Estimates for ideal, clean interfaces

We ran ML-estimated r2SCAN+rVV10 on Fd-3m Pd13Te3(111) on R-3m RbSmSe2(0001) (remark: this method failed a lab check: work of separation) and found that its separation work is 0.62 J m-2.
We ran ML-estimated r2SCAN+rVV10 on magnesium carbonate (10−14) with a tantalum(110) overlayer (remark: this method failed a lab check: a work of adhesion's change between two substrates) and found that its ideal work of separation (W_sep) is 0.72 J m-2.
When LiPd(0001) on top of ruthenium(10-10) is calculated with ML-estimated r2SCAN+rVV10, the separation work is 3.59 J m-2.
When aluminum(110) on top of niobium-tin(110) is calculated with ML-estimated r2SCAN+rVV10, the separation work is 4.39 J m-2.
When ytterbium(111) on top of zirconium(0001) is calculated with ML-estimated r2SCAN+rVV10, the separation work is 2.27 J m-2.
We ran ML-estimated r2SCAN+rVV10 on titanium diantimonide (110) on top of Ti3AlC(100) and found that its separation work is 2.54 J m-2.
When Cu3Al(100) on top of LaZn5(10-10) is calculated with ML-estimated r2SCAN+rVV10, the separation work is 2.4 J m-2.
When lutetium titanate (110) on top of calcium oxide (100) is calculated with ML-estimated r2SCAN+rVV10, the separation work is 1.37 J m-2.
When CoPt(101) on top of lithium bromide (100) is calculated with ML-estimated r2SCAN+rVV10 (remark: this method failed a lab check: work of separation), the separation work is 0.44 J m-2.
When copper(111) on top of bismuth selenide (0001) is calculated with ML-estimated r2SCAN+rVV10 (remark: this method failed a lab check: work of separation), the separation work is 0.96 J m-2.
When V3Sb(110) on top of magnesium ditelluride (100) is calculated with ML-estimated r2SCAN+rVV10 (remark: this method failed a lab check: work of separation), the separation work is 3.05 J m-2.
We ran ML-estimated r2SCAN+rVV10 on Pnma ZrGe(001) on I4/mcm CuAl2(101) and found that its separation work is 2.14 J m-2.
When AuSn(10-11) on top of Pt2Ge(10-10) is calculated with ML-estimated r2SCAN+rVV10, the separation work is 2.23 J m-2.
We ran ML-estimated r2SCAN+rVV10 on palladium(110) on top of lanthanum tantalate (100) (remark: this method failed a lab check: work of separation) and found that its separation work is 1.51 J m-2.
We ran ML-estimated r2SCAN+rVV10 on VTc(110) on top of titanium(10-10) and found that its separation work is 4.88 J m-2.
We ran ML-estimated r2SCAN+rVV10 on hafnium nitride (110) with an yttrium(0001) overlayer (remark: this method has passed no lab check, and failed one on pairs that react) and found that its ideal work of separation (W_sep) is 3.56 J m-2.